Estimates, from a fitted model

Table. ML-estimated enthalpy of formation from the elements [eV/atom].
CAs | 0.36
Eu2O | -2.1
CoF5 | -1.4
MnSnPb2S5 | -0.63
Sb4I2O5 | -1.2
Mg(AlF4)2 | -3.9
Sc-Sr compound ScSr3 | 0.06
C3Ni2 | 0.21